ML-r2SCAN meta-GGA gives orthorhombic Al₄MgZnLa₂ (space group Amm2, no. 38) an average sound velocity of 3.46 km s⁻¹.
ML-r2SCAN+rVV10 predicts that SrH2 (space group I4/mcm) has a total magnetic moment per atom of 0.000 Bohr magnetons per atom.
ML-r2SCAN meta-GGA gives Sc3O4Br (space group Cmcm) (at 300 K) a frequency at which the normalised accumulated lattice thermal conductivity reaches 50% of 101 cm⁻¹.
ML-HSEsol predicts that orthorhombic HfSn₂N₄ (space group Pbcn, no. 60) has a total magnetic moment per atom of 0.000 Bohr magnetons per atom.
ML-r2SCAN+rVV10 predicts that trigonal Cu₂LiS₂ (space group P3̄m1, no. 164) has a universal anisotropic index of 0.94.
ML-r2SCAN meta-GGA predicts that rhombohedral BiSrRaSbO₆ (space group R3, no. 146) has an electronic polarisability of 20.4 Å³ per formula unit.
ML-r2SCAN+rVV10 with HSE06 band edges gives the P vacancy (V_P) in monoclinic Sn₂Cd₂As₃P (space group C2, no. 5) (defect formation energy minimized over growth conditions) (remark: further charges may be stable) a formation energy at the VBM for charge state -1 of 1.96 eV.
ML-r2SCAN meta-GGA gives orthorhombic ordered HfSn₀.₅Si₀.₅ (space group Pmma, no. 51) a C44 of 52.6 GPa.
ML-r2SCAN+U gives rhombohedral MnYF₇ (space group R3m, no. 160) a ΔE to next VB (same spin) of 0.004 eV.
ML-r2SCAN + SOC predicts that Rb2TiSe3 (space group C2/m) has a SOC-corrected r2SCAN band gap of 1.43 eV.
ML-r2SCAN meta-GGA gives tetragonal NpBaKS₄ (space group I4mm, no. 107) a magnon bandwidth of 43 meV.
ML-r2SCAN + SOC predicts that rhombohedral Cr₁₀Na₁₀S₁₄O₂₁ (space group R3, no. 146) has a spin-splitting energy ΔE (CB) of 0.0 meV.